A fitted model's guesses for known or invented materials

Co5 Fe5 Pd1 Ti4 (P4/mmm) by ML-r2SCAN meta-GGA -> transport spin polarization Pt 39 %
Ag3 Ir1 Ni8 (R3m) by ML-r2SCAN meta-GGA -> transport spin polarization Pt 36 %
CrP2 (C2/c) by ML-r2SCAN meta-GGA -> transport spin polarization Pt -6 %
Cr3 Nb1 (Fm3̄m) by ML-r2SCAN meta-GGA -> transport spin polarization Pt -36 %